ML-DFT-r2SCAN predicts that the Cr3Pt–amorphous Al2O3 interface (remark: a learned potential made the glass) has a unrelaxed work of separation of 2.06 J/m².
ML-r2SCAN+rVV10 gives amorphous Al21.7Si14.5B1.9O57N5 (remark: a learned potential made the glass) a formation energy of -2.88 eV/atom.
ML-r2SCAN+rVV10 with HSE06 band edges predicts that K3Sb(10-10) deposited on Cu2O(110), coincidence cell 2 has a valence offset (film less substrate) of 0.70 eV.
ML-DFT-r2SCAN predicts that Cu2Au6Zn (P4_2/mnm) has a predicted band gap of 0.00 eV.
ML-r2SCAN+rVV10 with HSE06 band edges gives Fm-3m ErSb(100) on Fm-3m CaO(100) (remark: this method failed a lab check; 4f levels left out) an electron barrier of 2.19 eV.
ML-DFT-r2SCAN gives HfSc4Nb4AlGe (P2/c) a plasma frequency of 2.46 eV.
ML-DFT-r2SCAN predicts that LaAgZn2 (Cmcm) has a plasma frequency of 3.78 eV.
ML-DFT-HSE06 predicts that Si on Ca's site in CaSi2S5 (C2/m) (remark: further charges may be stable) has a transition level above valence band (+1/0) of 1.18 eV.
ML-DFT-r2SCAN predicts that Sc2Pd2Ge3 (Cmcm) has a plasma frequency of 2.52 eV.
ML-r2SCAN+rVV10 gives the (210) facet of Rb2MgBr4 (Pnma) a surface energy of 0.21 J/m².
ML-r2SCAN+rVV10 predicts that Ga at infinite dilution in Sb (antimony) (R-3m) has a heat of solution from its element of 0.24 eV.
ML-r2SCAN+rVV10 gives Bi2TeOBr2 (Pm) a predicted band gap of 1.61 eV.